Surrogate-model predictions

Formula  System  Theory  Defect-pair binding energy for Fe_i(+2) + K_i(+1) → Fe_i–K_i(+3) [eV]
zinc-blende CdTe  one Fe atom in an interstitial position with a single K interstitial as its nearest neighbour  estimated HSE06  -0.46